Compound & Symmetry & Case & Theory & Remark & Result \\
\hline
AlSb/AlP$_{0.125}$Sb$_{0.875}$ on a (001) GaAs substrate & - & - & ML-HSE06+SOC & this method failed a lab check & ΔE$_c$ (AlP$_{0.125}$Sb$_{0.875}$ relative to AlSb) 0.00 eV \\
Sc$_2$S$_3$(0001) & P321 & - & ML-r2SCAN+rVV10 & - & VBM depth below vacuum 6.55 eV \\
Sn$_{10}$La$_4$Ba$_5$(010) & Cmmm & - & ML-PBEsol & - & specific surface energy 0.36 J m⁻² \\
Ga6Au5Zn2Al2Ge3 & P4/mmm & - & ML-PBEsol & - & resistivity ρ at 300 K 18.8 μΩ-cm \\
RhF$_3$ & P4/nmm & - & ML-r2SCAN & - & mean κ$_{lat}$ at 300 K with no phonon–isotope scattering (r2SCAN phonon BTE) 6.4 W/m·K \\
Mn2TlSbSe4 & P1 & - & ML-r2SCAN+rVV10 & - & hole effective mass 1.45 m0 \\
amorphous Ge15Sc9As25Se51 & - & - & ML-r2SCAN & a learned potential made the glass & static dielectric constant ε$_0$ 12.1 \\
amorphous gallium zinc tin oxide (Zn/(Ga+Zn+Sn) = 0.07, Sn/(Ga+Zn+Sn) = 0.02) & - & - & ML-r2SCAN+rVV10 & a learned potential made the glass & Young's modulus of elasticity 116 GPa \\
ZnCdS$_2$ & I-42d & temperature: 300 K & ML-r2SCAN+rVV10 & - & k$_L$ (no isotope scattering) 10.4 W/m·K \\
Au$_2$InMg$_3$Ca$_8$ & P-1 & - & ML-r2SCAN & - & plasma frequency 2.65 eV \\
Sn$_3$La$_5$Br & P6$_3$/mcm & - & ML-r2SCAN+D4 & - & bulk elastic modulus 53 GPa \\
a-Ge–Sb–Te–S (14 at.% Ge, 15 at.% Sb, 8 at.% Te and 63 at.% S) & - & - & ML-HSE06 & a learned potential made the glass & estimated band gap excluding tail states 2.38 eV \\
a-TeAlO$_x$ (Te:Al = 70:30) & - & - & ML-r2SCAN+rVV10 & a learned potential made the glass & dens. 4.93 g/cm³ \\
a-Si-Sc-Y-O-N (cation ratio Si:Sc:Y = 72:23:5, N/(N+O) = 0.06) & - & - & ML-HSE06 & a learned potential made the glass & estimated electronic band gap taking tail states into account 5.04 eV \\
film of MgGa$_2$ on Ge(111) & - & - & ML-r2SCAN & - & interfacial energy 0.47 J m⁻² \\
film of ZrGe$_2$ on Ga$_2$AsP(110) & - & - & ML-r2SCAN & - & interfacial energy 0.60 J m⁻² \\
HfTe$_2$O$_6$(111) & P2$_1$/c & - & ML-r2SCAN & - & specific surface energy 0.63 J m⁻² \\
W(110) on B-ended VB2(0001) (aluminium diboride structure) & - & - & ML-r2SCAN+rVV10 & this method failed a lab check & interfacial work of separation 5.74 J m⁻² \\
Cu2As on SiGe(110) & - & - & ML-r2SCAN & - & interfacial energy 0.48 J m⁻² \\
RhSr/SiO$_2$ stack & - & - & ML-r2SCAN & a learned potential made the glass & unrelaxed interfacial separation energy per unit area 1.94 J m⁻² \\
Ni$_6$Gd$_{10}$Ca$_4$O$_{25}$ & P2$_1$ & - & ML-r2SCAN+U & - & shear modulus μ 64 GPa \\
a-Si-La-O-N (cation ratio Si:La = 66:34, N/(N+O) = 0.5) & - & - & ML-r2SCAN+rVV10 & a learned potential made the glass & Young's modulus of elasticity 113 GPa \\
Y8Si8RuPt2 & C2/m & - & ML-PBEsol & - & shear modulus μ 65 GPa \\
ZrY$_3$Si$_7$Ge & P-43m & - & ML-PBEsol & - & estimated band-gap energy 0.00 eV \\
MoSi$_2$(110) contact to 1L-α-In$_2$Se$_3$ (octahedral In down) & - & - & ML-r2SCAN+rVV10 with HSE06 band edges & this method failed a lab check & Φ$_{Bn}$ -0.52 eV \\
GaAs$_{0.4375}$P$_{0.5625}$/GaAs$_{0.9375}$P$_{0.0625}$ on a (110) In$_{0.25}$Ga$_{0.75}$P substrate & - & - & ML-HSE06+SOC & this method failed a lab check & ΔE$_v$ (GaAs$_{0.4375}$P$_{0.5625}$ relative to GaAs$_{0.9375}$P$_{0.0625}$) -0.35 eV \\
AlCdPSe & R3m & Ni$_{\mathrm{Al}}$ defect & ML-HSE06 & further charges may be stable & acceptor ionization energy (−/0) 0.67 eV \\
cubic Co(110) on top of orthorhombic Au$_2$O$_3$(010) & - & - & ML-r2SCAN+rVV10 with HSE06 band edges & this method failed a lab check & Φ$_{Bn}$ 1.29 eV \\
2L-AsTeO$_4$(OF) & - & - & ML-r2SCAN+rVV10 & this method failed a lab check & work of adhesion 0.448 J m⁻² \\
Al$_{0.875}$Ga$_{0.125}$As/Al$_{0.8125}$Ga$_{0.1875}$As on a (001) Al$_{0.9375}$Ga$_{0.0625}$As substrate & - & - & ML-HSE06+SOC & this method failed a lab check & ΔE$_v$ (Al$_{0.875}$Ga$_{0.125}$As relative to Al$_{0.8125}$Ga$_{0.1875}$As) -0.04 eV \\
Zn$_2$TiO$_4$ & R-3 & O vacancy diffusion, ion charge: -2, path: the easiest & ML-HSE06 on a learned potential's paths & - & activation energy for migration 0.79 eV \\
Ge/Si$_{0.46875}$Ge$_{0.53125}$ on a (001) Sn substrate & - & - & ML-HSE06+SOC & this method failed a lab check & ΔE$_c$ (Si$_{0.46875}$Ge$_{0.53125}$ relative to Ge) -0.16 eV \\